Compound & Symmetry & Case & Functional & Remark & (+/0) thermodynamic transition level above the valence band edge [eV] \\
\hline
ordered In0.125Ga0.875N & Cm, monoclinic & point defect Mg_In & ML-DFT-HSE06 & further charges may be stable & 0.01 \\
AgScSe2 & P-3m1, trigonal & point defect Zr_Sc & ML-DD-RSH-CAM & further charges may be stable & 1.46 \\
Ba2O6ScTa & Fm-3m, cubic & point defect Ce_Sc & ML-DFT-HSE06 & further charges may be stable & 3.25 \\
ordered Ga1.75Al0.25O3 & P-1, triclinic & point defect Cl_O & ML-DFT-HSE06 & further charges may be stable & 4.39 \\
BeO & P63mc, hexagonal & point defect Cl_O & ML-r²SCAN with HSE06 band edges & further charges may be stable & 7.79 \\
Cl5Nd2Se5Tb3 & P-1, triclinic & point defect Tb_i & ML-DD-RSH-CAM & further charges may be stable; 4f levels left out & 2.94 \\
FOSc & Pmmn, orthorhombic & point defect O_F & ML-DFT-HSE06 & further charges may be stable & 0.53 \\
GeS2 & Fdd2, orthorhombic & point defect As_Ge & ML-DFT-HSE06 & further charges may be stable & 1.79 \\
ZnSe & F-43m & Sc on Zn's site & ML-DFT-HSE06 & further charges may be stable & 2.39 \\
SrLa2O4 & Fd-3m & interstitial O & ML-r²SCAN with HSE06 band edges & further charges may be stable & 0.65 \\
Cd2SnO4 & P4122 & interstitial O & ML-DFT-HSE06 & further charges may be stable & 0.94 \\
HfS2 & P-3m1 & I on S's site & ML-DFT-HSE06 & further charges may be stable & 1.88 \\
ordered ZnTe0.25Se0.75 & Pmm2, orthorhombic & point defect Te_Zn & ML-r²SCAN+rVV10 with HSE06 band edges & further charges may be stable & 0.64 \\
BeLiP & P4/nmm, tetragonal & point defect Al_Be & ML-r²SCAN with HSE06 band edges & further charges may be stable & 1.77 \\
O12Si3Te2 & R-3, rhombohedral & point defect Te_Si & ML-DFT-HSE06 & further charges may be stable & 2.39 \\
TiTaN3 & R3c & C on N's site & ML-DFT-HSE06 & further charges may be stable & 0.84 \\
ordered BeTe0.6Se0.4 & I-4m2, tetragonal & point defect Be_i & ML-r²SCAN with HSE06 band edges & further charges may be stable & 1.98 \\
In2O5Si & Cmcm, orthorhombic & point defect N_O & ML-r²SCAN with HSE06 band edges & further charges may be stable & 0.79 \\
SSe2Zn3 & Cc, monoclinic & point defect Gd_Zn & ML-r²SCAN with HSE06 band edges & further charges may be stable; 4f levels left out & 2.66 \\
xenotime-type AsErO4 & - & point defect Cl_O & ML-DFT-HSE06 & further charges may be stable; 4f levels left out & 3.70 \\
CsNa2CuAg2Sb2 & C2/m & Sb vacancy & ML-r²SCAN+rVV10 with HSE06 band edges & further charges may be stable & 0.91 \\
RhSiTe & Pbca & F on Te's site & ML-r²SCAN with HSE06 band edges & further charges may be stable & 0.59 \\
Al7O24SbY8 & P-1, triclinic & point defect Al_i & ML-DFT-HSE06 & further charges may be stable & 3.17 \\
P20Pt9Si & P21/c, monoclinic & point defect Se_Si & ML-DFT-HSE06 & further charges may be stable & 0.48 \\